Nb8O3(AsO4)(As2O7)7 (P1, triclinic)
functional: ML-r²SCAN shifted to the HSE06 gap
predicted absorption onset relative to the band gap: 0.072 eV

(Pb2H10S2)Br2 (C2/m, monoclinic)
functional: ML-r²SCAN+rVV10 shifted to the HSE06 gap
predicted absorption onset relative to the band gap: 0.262 eV

Zn2Ga6As3P3O26 (C2/m, monoclinic)
functional: ML-r²SCAN+U shifted to the HSE06 gap
predicted absorption onset relative to the band gap: 0.696 eV

Li2K2HgBi2 (R-3m)
functional: ML-r²SCAN shifted to the HSE06 gap+SOC
predicted absorption onset relative to the band gap: 0.490 eV

GdTiAgGeO6 (Pmn2_1, orthorhombic)
functional: ML-r²SCAN shifted to the HSE06 gap
predicted absorption onset relative to the band gap: 0.281 eV

Nd5Si3O13 (Amm2, orthorhombic)
functional: ML-r²SCAN shifted to the HSE06 gap
remark: 4f levels left out
predicted absorption onset relative to the band gap: 0.293 eV

TlNSeS2 (Immm)
functional: ML-r²SCAN+rVV10 shifted to the HSE06 gap
predicted absorption onset relative to the band gap: 0.191 eV

CH3OSeBr (P1, triclinic)
functional: ML-r²SCAN+rVV10 shifted to the HSE06 gap
predicted absorption onset relative to the band gap: 0.126 eV

Cd4V2O9 (P-3c1, trigonal)
functional: ML-r²SCAN shifted to the HSE06 gap
predicted absorption onset relative to the band gap: 0.148 eV

NbOIF2 (C2, monoclinic)
functional: ML-r²SCAN+rVV10 shifted to the HSE06 gap
predicted absorption onset relative to the band gap: 0.161 eV

Zn2Ru2Cl9F3 (P-31c, trigonal)
functional: ML-r²SCAN shifted to the HSE06 gap
predicted absorption onset relative to the band gap: 0.063 eV

Cs2RbAlH6 (Fm-3m, cubic)
functional: ML-r²SCAN shifted to the HSE06 gap
predicted absorption onset relative to the band gap: 0.931 eV

CdGa2SnS6 (C2/c, monoclinic)
functional: ML-r²SCAN shifted to the HSE06 gap
predicted absorption onset relative to the band gap: 0.208 eV

CsAgI4 (C2/c)
functional: ML-r²SCAN+rVV10 shifted to the HSE06 gap
predicted absorption onset relative to the band gap: 0.081 eV

CaTiSiO5 (calcium titanium silicate) (Pc, monoclinic)
functional: ML-r²SCAN shifted to the HSE06 gap
predicted absorption onset relative to the band gap: 0.140 eV

Sr3(AsO4)2 (strontium arsenate) (P2_1/c, monoclinic)
functional: ML-r²SCAN shifted to the HSE06 gap
predicted absorption onset relative to the band gap: 0.431 eV

K3BiPu2Se6 (C2/m, monoclinic)
functional: ML-r²SCAN shifted to the HSE06 gap
predicted absorption onset relative to the band gap: 0.212 eV

Na3Fe2Br9 (Amm2, orthorhombic)
functional: ML-r²SCAN+U+rVV10 shifted to the HSE06 gap
predicted absorption onset relative to the band gap: 0.130 eV

ordered CsYTe1.5Se0.5 (P3m1, trigonal)
functional: ML-r²SCAN+rVV10 shifted to the HSE06 gap
predicted absorption onset relative to the band gap: 0.961 eV

Tl3Cu3Ta2S8 (C2, monoclinic)
functional: ML-r²SCAN+rVV10 shifted to the HSE06 gap
predicted absorption onset relative to the band gap: 0.297 eV

SrYMgCoO6 (Pc, monoclinic)
functional: ML-r²SCAN+U shifted to the HSE06 gap
predicted absorption onset relative to the band gap: 0.066 eV

CdBe7Se8 (F-43m)
functional: ML-r²SCAN shifted to the HSE06 gap
predicted absorption onset relative to the band gap: 0.659 eV

RaCd2P2 (P-3m1)
functional: ML-r²SCAN+rVV10 shifted to the HSE06 gap
predicted absorption onset relative to the band gap: 0.063 eV

Y2MoO7 (P2_12_12, orthorhombic)
functional: ML-r²SCAN shifted to the HSE06 gap
predicted absorption onset relative to the band gap: 0.083 eV

RbH4Cl5 (I41/a)
functional: ML-r²SCAN shifted to the HSE06 gap
predicted absorption onset relative to the band gap: 0.092 eV

CsRbBeF5 (Pmmm, orthorhombic)
functional: ML-r²SCAN shifted to the HSE06 gap
predicted absorption onset relative to the band gap: 0.050 eV

Li3Hf4F19 (P-1)
functional: ML-r²SCAN shifted to the HSE06 gap
predicted absorption onset relative to the band gap: 0.140 eV

In2GeSe5 (Pc, monoclinic)
functional: ML-r²SCAN+rVV10 shifted to the HSE06 gap
predicted absorption onset relative to the band gap: 0.211 eV

S7H9FO2 (P-1)
functional: ML-r²SCAN+rVV10 shifted to the HSE06 gap
predicted absorption onset relative to the band gap: 0.105 eV

C10H15CaHfO9P2 (P-1, triclinic)
functional: ML-r²SCAN+rVV10 shifted to the HSE06 gap
predicted absorption onset relative to the band gap: 0.065 eV

Cs2Li2PuS4 (C2/m, monoclinic)
functional: ML-r²SCAN+rVV10 shifted to the HSE06 gap
predicted absorption onset relative to the band gap: 0.223 eV

TlBiCo2S6 (C2/c, monoclinic)
functional: ML-r²SCAN shifted to the HSE06 gap
predicted absorption onset relative to the band gap: 0.260 eV